These calculated values have been blurred a little, so none is exact

[approximate DFT-HSE06] monoclinic hafnium(IV) oxide, nearest-neighbor H_{i}–S_{O} pair (remark: S_O–H_i(+7) is lower with its parts further apart; S_O–H_i(+7) may not be converged; the host may rearrange around S_O(+6); S_O(+6) may not be converged; a level of S_O–H_i may be missing): binding energy Eb for S_{O}^6+ + H_{i}^+ -> (S_{O}-H_{i})^7+ (> 0 is attractive) = -1.11 eV
[approximate DFT-HSE06] 4H-SiC (P63mc), O on C's site next to S on C's site: binding energy Eb for O_{C}^0 + S_{C}^+ -> (O_{C}-S_{C})^+ (> 0 is attractive) = 1.01 eV
[approximate DFT-HSE06] alpha-quartz SiO2 (P3221), B on Si's site next to Sn on Si's site: binding energy Eb for neutral pair from neutral constituents (> 0 is attractive) = 0.24 eV
[approximate DFT-HSE06] alpha-gallium mononitride, nearest-neighbor N_{i}–C_{Ga} pair: binding energy Eb for C_{Ga}^+ + N_{i}^+ -> (C_{Ga}-N_{i})^2+ (> 0 is attractive) = 1.19 eV
[approximate DFT-HSE06] zinc-blende indium monophosphide, nearest-neighbor Sn_{In}–N_{P} pair: binding energy Eb for neutral pair from neutral constituents (> 0 is attractive) = 0.12 eV
[approximate DFT-HSE06] c-elemental silicon, nearest-neighbor Li_{i}–Pt_{Si} pair: binding energy Eb for neutral pair from neutral constituents (> 0 is attractive) = 1 eV
[approximate DFT-HSE06] bixbyite In2O3 (Ia-3), Mg on In's site next to a vacancy of In (remark: Mg_In–v_In(-4) may not be converged): binding energy Eb for Mg_{In}^- + v_{In}^3- -> (Mg_{In}-v_{In})^4- (> 0 is attractive) = -1.23 eV
[approximate DFT-HSE06] alpha-aluminum(III) oxide (R-3c), nearest-neighbor Zr_{Al}–Zn_{Al} pair: binding energy Eb for Zn_{Al}^+ + Zr_{Al}^+ -> (Zn_{Al}-Zr_{Al})^2+ (> 0 is attractive) = -0.22 eV